Approximate values from a learned model for known or invented materials

ML-r2SCAN + spin-orbit coupling run on Mo₂CCl₂ (space group P3̄m1, No. 164) finished: valence spin splitting coefficient α = 0.0000 eV Å
ML-r2SCAN + spin-orbit coupling run on PaBr4F (space group I4/m) finished: valence spin splitting coefficient α = 0.0000 eV Å
ML-r2SCAN + spin-orbit coupling run on CaGe₂Cl₆ (space group P3̄m1, No. 164) finished: valence spin splitting coefficient α = 0.0000 eV Å
ML-r2SCAN + spin-orbit coupling run on Li₃Tl₂CoO₆ (space group C2/m, No. 12) finished: valence spin splitting coefficient α = 0.0000 eV Å
ML-r2SCAN + spin-orbit coupling run on Er5C2Br9 (space group P21/c) finished: valence spin splitting coefficient α = 0.0000 eV Å
ML-r2SCAN + spin-orbit coupling run on CsNa₂La₄N₂Cl₉ (space group P2/c, No. 13) finished: valence spin splitting coefficient α = 0.0000 eV Å
ML-r2SCAN + spin-orbit coupling run on Sb₆GeSe₁₀ (space group R3̄m, No. 166) finished: valence spin splitting coefficient α = 0.0000 eV Å
ML-r2SCAN + spin-orbit coupling run on MgSn2Se4 (space group C2/m) finished: valence spin splitting coefficient α = 0.0000 eV Å
ML-r2SCAN + spin-orbit coupling run on FrK₂BSeS₃ (space group Pm3̄m, No. 221) finished: valence spin splitting coefficient α = 0.0000 eV Å
ML-r2SCAN + spin-orbit coupling run on CsRb2KAu4 (space group R-3m) finished: valence spin splitting coefficient α = 0.0000 eV Å
ML-r2SCAN + spin-orbit coupling run on Pr8H9IN2O4 (space group P-1) finished: valence spin splitting coefficient α = 0.0000 eV Å
ML-r2SCAN + spin-orbit coupling run on HgI₇ (space group Cmce, No. 64) finished: valence spin splitting coefficient α = 0.0000 eV Å
ML-r2SCAN + spin-orbit coupling run on RbScS₂ (space group R3̄m, No. 166) finished: valence spin splitting coefficient α = 0.0000 eV Å
ML-r2SCAN + spin-orbit coupling run on NaSr₃PaO₆ (space group R3̄c, No. 167) finished: valence spin splitting coefficient α = 0.0000 eV Å
ML-r2SCAN + spin-orbit coupling run on SiB₈Sb₂H₁₂PdS₁₀ (space group P1̄, No. 2) finished: valence spin splitting coefficient α = 0.0000 eV Å
ML-r2SCAN + spin-orbit coupling run on RbAuZrTe₃ (space group P2₁/m, No. 11) finished: valence spin splitting coefficient α = 0.0000 eV Å